Surrogate-model predictions

Pm-3n Cr3Si(100) on Im-3m Li(100) / ML-estimated r2SCAN+rVV10 / work of separation per unit area: 2.1 J m-2
Tl(0001) on Sr-ended SrZrO3(010) (orthorhombic perovskite structure) / ML-estimated r2SCAN+rVV10 (remark: this method failed a lab check: a work of adhesion's change between two substrates) / interface separation energy: 0.6 J m-2
cubic TiC(100) on a cubic Rh(111) substrate / ML-estimated r2SCAN+rVV10 / work of separation per unit area: 3.6 J m-2
Pm-3m TiRe(111) on C2/m Hf2Te(001) / ML-estimated r2SCAN+rVV10 / work of separation per unit area: 2.6 J m-2
tetragonal TiH2(101) on a tetragonal SrCu2O2(100) substrate / ML-estimated r2SCAN+rVV10 (remark: this method failed a lab check: work of separation) / work of separation per unit area: 1.2 J m-2
orthorhombic Ga(100) on a cubic TaC(100) substrate / ML-estimated r2SCAN+rVV10 / work of separation per unit area: 1.3 J m-2
I4/mmm Ba2SnO4(001) on Pnma CuSbS2(001) / ML-estimated r2SCAN+rVV10 / work of separation per unit area: 0.5 J m-2
monoclinic Cu2GeSe3(010) on a cubic Xe(110) substrate / ML-estimated r2SCAN+rVV10 / work of separation per unit area: 0.2 J m-2